(100) Ni3Be2ClO4 surface (No. 23) | ML-r2SCAN+U+rVV10 | γ_surf: 1.09 J m-2
GeTeS3 (P21/c) | ML-r2SCAN+rVV10 (remark: without LO-TO splitting) | highest-frequency Γ mode without LO–TO splitting: 411 cm^-1
ErGa3 on AlSb(001) | ML-r²SCAN | interfacial energy γ: 0.33 J m-2
VSn2La12LiO24 (No. 146) | ML-r²SCAN | hole effective mass mh*: 33 m_e
(001) ZrO5Se surface (No. 85) | ML-r2SCAN+U+rVV10 | VBM depth below vacuum: 9.14 eV
Ca0.5Pb0.5TiO3/LaAlO3 on SrTiO3(001) | an ML model of a dielectric-dependent hybrid + SOC (remark: this method failed a lab check) | hole barrier from Ca0.5Pb0.5TiO3 into LaAlO3: 1.36 eV
Ru(11-20) contact to single-layer h-BN | ML-r2SCAN+rVV10 | energy per unit area to separate the interface into unrelaxed slabs: 1.19 J m-2
CrBe4N4 (No. 186), Cr-on-N antisite defect (Cr_N) | ML-r2SCAN with HSE06 band edges (remark: further charges may be stable) | transition level ε(+/0) measured from the VBM: 1.14 eV